Estimated by a model fitted to DFT

Q: What does ML-predicted DFT-HSE06 give for the Ag_{W}–La_{W} pair in 2H-tungsten diselenide?
A: The E_b for (Ag_{W}–La_{W})′′′ from Ag_{W}′′ + La_{W}′ (positive if bound) is 0.02 eV.

Task: estimate the ML-DFT-HSE06 result for the Ge_{Zr}–Zn_{Zr} pair in monoclinic zirconium dioxide.
Answer: E_b for (Ge_{Zr}–Zn_{Zr})′′ from Ge_{Zr}× + Zn_{Zr}′′ (positive if bound) 0.34 eV

Q: What does ML-predicted DFT-HSE06 give for the Y_{Al}–Mnᵢ pair in α-aluminum oxide?
A: The E_b for Fermi level at the valence band maximum (positive if bound) is -0.19 eV.

Q: What does ML-predicted DFT-HSE06 give for the Al_{Zr}–Y_{Si} pair in zirconium silicate (#141)?
A: The E_b for neutral pair from neutral constituents (positive if bound) is 1.53 eV.

Task: estimate the ML-predicted DFT-HSE06 result for the Li_{Ga}–Kᵢ pair in β-gallium(III) oxide.
Answer: E_b for Fermi level at the conduction band minimum (positive if bound) 1.6 eV

Q: What does ML-predicted DFT-HSE06 give for the complex formed by an In-on-C substitution and the vanadium interstitial in zinc-blende silicon carbide?
A: The E_b for (In_{C}–vanadiumᵢ)•• from In_{C}× + vanadiumᵢ•• (positive if bound) is 1.68 eV.

Task: estimate the surrogate DFT-HSE06 result for the Sn_{In}–Liᵢ pair in indium phosphide.
Answer: E_b for Fermi level at the valence band maximum (positive if bound) -0.35 eV

Q: What does ML-DFT-HSE06 give for the Br_{O}–La_{Hf} pair in hafnia (#29)?
A: The E_b for (Br_{O}–La_{Hf})•••• from Br_{O}••• + La_{Hf}• (positive if bound) is 0.67 eV.

Task: estimate the estimated DFT-HSE06 result for the Ga_{O}–Niᵢ pair in rutile germania (#136).
Answer: E_b for (Ga_{O}–Niᵢ)′ from Ga_{O}′ + Niᵢ× (positive if bound) 1.07 eV

Task: estimate the surrogate DFT-HSE06 result for the Fe_{Ga}–Ti_{Ga} pair in gallium nitride.
Answer: E_b for neutral pair from neutral constituents (positive if bound) 0.82 eV

Task: estimate the ML-predicted DFT-HSE06 result for the Sr_{Si}–Oᵢ pair in beta-silicon nitride (#176).
Answer: E_b for (Sr_{Si}–Oᵢ)′′′′ from Sr_{Si}′′ + Oᵢ′′ (positive if bound) -0.96 eV

Task: estimate the surrogate DFT-HSE06 result for the Re_{Ga}–S_{Sb} pair in gallium antimonide.
Answer: E_b for Fermi level at the conduction band minimum (positive if bound) 0.74 eV